# Values estimated by a neural network for real and hypothetical materials

[ML-r²SCAN+rVV10] a-Ga–Ge (38 at.% Ga and 62 at.% Ge) (remark: a learned potential made the glass): Young's modulus E = 83 GPa
[ML-r²SCAN+rVV10] a-Si–Te (59 at.% Si and 41 at.% Te) (remark: a learned potential made the glass): Young's modulus E = 37 GPa
[ML-r²SCAN+rVV10] amorphous La37Hf34Zr29 oxide (remark: a learned potential made the glass): Young's modulus E = 112 GPa
[ML-r²SCAN] amorphous Mo–Co–Si alloy (44 at.% Mo, 20 at.% Co and 36 at.% Si) (remark: a learned potential made the glass; the modulus is about 15% above a fully relaxed glass's): Young's modulus E = 202 GPa